# Values estimated by a neural network (not calculations)

crystal  symmetry  theory  result
CaGePt₂Si  P4/nmm  ML-DFT-r2SCAN  imaginary permittivity ε″ at 633 nm 13
Ga₂In₂Mo₂Nb₉Sc₉  I4mm  ML-DFT-r2SCAN  mean ε2 over 800–2500 nm (interband only, no Drude term) 47
Al₂PdTi  P4/mmm  ML-DFT-r2SCAN  σ_abs/V for a small spherical nanoparticle in water at λ = 400–700 nm 18 μm²/μm³
BiLa₃Se₄  Cmmm  ML-r2SCAN+rVV10  resistivity–mean free path product along the best axis 28 ×10⁻¹⁶ Ω m²
EuFe2BiP  I4mm  ML-DFT-r2SCAN  elastic constant C33 72 GPa
Cu₃Sn₃Y₂  Pmmm  ML-DFT-r2SCAN  σ_abs/V for a small spherical nanoparticle in water at λ = 700–1350 nm 4.8 μm²/μm³
CaCu₂Ge₄  P4̄2m  ML-DFT-r2SCAN  Curie–Weiss temperature 50 K
BaCuF₂O₃Si  Pc  ML-r2SCAN and HSE06  frequency ω of the strongest infrared-active mode 945 cm-1